crystal	symmetry	functional	result
C17H15BrO	P21	ML-DFT-r2SCAN	effective hole mass 9 mₑ
Er2HgO4	Pbcn, no. 60	ML-DFT-r2SCAN	effective hole mass 2.9 mₑ
LiCo(SO4)(OH)	P21/c, no. 14	ML-r²SCAN+U	effective hole mass 9 mₑ
Ta2Pt3Se8	Pbam	ML-r²SCAN+rVV10	effective hole mass 1.3 mₑ
BaNd2ZnSe5	I4/mcm	ML-DFT-r2SCAN	effective hole mass 0.6 mₑ
Cs6Br5F	C2/m, no. 12	ML-r²SCAN+rVV10	effective hole mass 6 mₑ
SrMnGeO4	Pnma, no. 62	ML-r²SCAN+U	effective hole mass 10 mₑ
BaRaY4Ti2O12	P212121, no. 19	ML-DFT-r2SCAN	effective hole mass 6 mₑ
Cs2ZnCl4	I4/mmm, no. 139	ML-r²SCAN+U+rVV10	effective hole mass 2.1 mₑ
C15H13ClN2S	C2, no. 5	ML-r²SCAN+rVV10	effective hole mass 9 mₑ
C11H11F2NO3	P21	ML-r²SCAN+rVV10	effective hole mass 12 mₑ
Bi4SeS5	Immm, no. 71	ML-r²SCAN+rVV10	effective hole mass 0.4 mₑ
Ba2Cd2SiGeSe8	Pc	ML-r²SCAN+rVV10	effective hole mass 1.4 mₑ
ZnSi10Hg5Se4S22	C2/m	ML-r²SCAN, averaged at 300 K, over all directions	average hole effective mass 2.4 mₑ
Mg3CrO6	Pnnm, no. 58	ML-DFT-r2SCAN	effective hole mass 4 mₑ
MgFe2S3	Pmc21	ML-r²SCAN+rVV10	effective hole mass 8 mₑ
ScZr3N5	C2/m	ML-r²SCAN+rVV10	effective hole mass 0.8 mₑ
Ti4Sn5O18	P321, no. 150	ML-r²SCAN+U	effective hole mass 4 mₑ
Nd6Si4S17	P-1, no. 2	ML-DFT-r2SCAN	effective hole mass 4 mₑ
K6RaCl8	P4/ncc, no. 130	ML-r²SCAN+rVV10	effective hole mass 5 mₑ
Fr3Fe6Cu2Br9Cl12	P63/mmc, no. 194	ML-r²SCAN+U+rVV10	effective hole mass 13 mₑ
Ba3CuZr2N9	C2/m	ML-r²SCAN+U	effective hole mass 1.6 mₑ
K2Rh2PuSe6	C2/m, no. 12	ML-r²SCAN+rVV10	effective hole mass 3.1 mₑ
KAlPaN3	Cmcm, no. 63	ML-DFT-r2SCAN	effective hole mass 1.4 mₑ